A fitted model's guesses (not simulated directly).

When PbBe4HfO7 (P63mc) is calculated with ML-DD-RSH-CAM with spin-orbit coupling, the estimated band gap is 5.83 eV.
When PdHg3Br8 (C2/m) is calculated with ML-hybrid DFT (HSE06), the estimated band gap is 2.58 eV.
When Y₄NS (#5) is calculated with ML-hybrid DFT (HSE06), the estimated band gap is 0.00 eV.
We ran ML-hybrid DFT (HSE06) on TlSiI (P-3m1) and found that its estimated band gap is 0.07 eV.
When Ga₃V₂TiMg₄O₁₂ (#5) is calculated with ML-hybrid DFT (HSE06), the estimated band gap is 1.58 eV.
We ran ML-G0W0 with spin-orbit coupling on GdHg₂SbO₆ (#225) and found that its estimated band gap is 2.29 eV.
When Be8Hf9Te8 (C2) is calculated with ML-HSE06 with spin-orbit coupling, the estimated band gap is 0.00 eV.
We ran ML-hybrid DFT (HSE06) on Pu₃FeLi₂O₈ (#174) and found that its estimated band gap is 1.50 eV.
We ran ML-hybrid DFT (HSE06) on Ni₂O₇N₂ (#150) and found that its estimated band gap is 4.01 eV.
When CsAl2Hf2F15 (P212121) is calculated with ML-hybrid DFT (HSE06), the estimated band gap is 9.33 eV.
When C₅Cl₁₆As₂O₁₁S₂Np (#2) is calculated with ML-hybrid DFT (HSE06), the estimated band gap is 3.02 eV.
We ran ML-hybrid DFT (HSE06) on DyRbSe₂ (#166) (remark: 4f levels left out) and found that its estimated band gap is 2.74 eV.
When Lu₃I₂PuO₉ (#12) is calculated with ML-hybrid DFT (HSE06), the estimated band gap is 1.86 eV.
When Rb2Ce2PuS6 (C2/m) is calculated with ML-hybrid DFT (HSE06), the estimated band gap is 0.38 eV.
We ran ML-evGW0 on barium hexafluorogermanate (BaGeF₆) (#166) and found that its estimated band gap is 11.21 eV.
We ran ML-hybrid DFT (HSE06) on Pd3ThO8 (Pm-3m) and found that its estimated band gap is 2.13 eV.
We ran ML-HSE06 with spin-orbit coupling on NiB₅₀As₈P₂ (#8) and found that its estimated band gap is 1.89 eV.
When As(H₂PO₄)₂·2H₂O (#14) is calculated with ML-hybrid DFT (HSE06), the estimated band gap is 6.07 eV.
When La₄Ni₈As₉Ir₂ (#25) is calculated with ML-hybrid DFT (HSE06), the estimated band gap is 0.00 eV.
We ran ML-hybrid DFT (HSE06) on Au₃TmO₆ (#157) (remark: 4f levels left out) and found that its estimated band gap is 2.81 eV.
We ran ML-GW (G0W0 from r²SCAN) on Ac₂O₂Te (#15) and found that its estimated band gap is 3.55 eV.
We ran ML-hybrid DFT (HSE06) on Mo₁₁K₂₄O₄₅ (#6) and found that its estimated band gap is 3.42 eV.
We ran ML-hybrid DFT (HSE06) on Na5WSbSe8 (Pnc2) and found that its estimated band gap is 1.95 eV.
We ran ML-hybrid DFT (HSE06) on ZrHfSe₂ (#187) and found that its estimated band gap is 0.00 eV.
We ran ML-hybrid DFT (HSE06) on Ru₃Zn₂Tl₃F₂₁ (#14) and found that its estimated band gap is 2.33 eV.
When Ag₆Ta₂TeSe₃S₄ (#9) is calculated with ML-DD-r²SCANH with spin-orbit coupling, the estimated band gap is 2.58 eV.
We ran ML-G0W0 with spin-orbit coupling on Cu2InAlSe4 (I-42m) and found that its estimated band gap is 0.81 eV.
When SnTiFeO₆ (#2) is calculated with ML-hybrid DFT (HSE06), the estimated band gap is 1.85 eV.
We ran ML-hybrid DFT (HSE06) on CuFe₆YBaKO₁₃ (#2) and found that its estimated band gap is 3.17 eV.
When KGaS2 (I-42d) is calculated with ML-GW (G0W0 from HSE06), the estimated band gap is 4.88 eV.
When BiPbCsSe₃ (#198) is calculated with ML-hybrid DFT (HSE06), the estimated band gap is 1.82 eV.
When Co₃Mo₃SiP₂ (#189) is calculated with ML-hybrid DFT (HSE06), the estimated band gap is 0.00 eV.